Estimates, from a fitted model

ML-estimated atomic volume [Å³]
Er2TeSe2O13: 14.58
YH3S3O12: 12.17
GaHC3ClO2: 14.09
NaGaSiO4: 13.22
CaTl2Se4: 27.8
CuK2Sb: 31.9
RbZn3Ga5: 20.7
Mg5Ge16Pt10: 17.49
Rb20Si3Sn8O12: 29.2
Te4As2SeO2F12: 17.91
Ba4PdCl12: 28.0
NaSrBO3: 12.43
Si0.98Ge0.02O2: 12.92
thallium tin triiodide (TlSnI3) [Pm-3m]: 40.6
Ba2FeBiSe5: 29.3
NdB5BrO11: 13.90